Predictions of a model fitted to DFT for materials that may not exist (not calculations)

## LaSc3NiO7 (Cc), (33-1) surface, from the bulk band edges
ML-r2SCAN meta-GGA results
ionization energy: 5.3 eV

## (201) KBaBO₃ surface (#12), from the bulk band edges
ML-HSE06 hybrid DFT results
ionization energy: 4.7 eV

## (11-1) palladium selenate surface (#15), from the bulk band edges
ML-HSE06 hybrid DFT results
ionization energy: 8.2 eV

## (110) MgSiSb₂ surface (#122), from the bulk band edges
ML-r2SCAN meta-GGA results
ionization energy: 4.9 eV

## (10-14) AgMgF₃ surface (#167), from the bulk band edges
ML-r2SCAN meta-GGA results
ionization energy: 7.0 eV

## (111) BaBiGaO₄ surface (#11), from the bulk band edges
ML-HSE06 hybrid DFT results
ionization energy: 6.1 eV

## (001) iron metagermanate surface (#15), from the bulk band edges
ML-r2SCAN+U results
ionization energy: 5.3 eV

## (100) B₂SiO₅ surface (#63), from the bulk band edges
ML-r2SCAN meta-GGA results
ionization energy: 7.9 eV

## (011) Ca₄MgSi₂N₆ surface (#70), from the bulk band edges
ML-r2SCAN meta-GGA results
ionization energy: 3.1 eV

## TlGdP2S7 (P21/c), (10-2) surface, from the bulk band edges
ML-HSE06 hybrid DFT results
ionization energy: 6.7 eV

## (02-3) TlNbF₈ surface (#2), from the bulk band edges
ML-r2SCAN meta-GGA results
ionization energy: 10.8 eV

## Cu₂VO₃(PO₄) (#8), (010) slab, from the bulk band edges
ML-r2SCAN meta-GGA results
ionization energy: 7.5 eV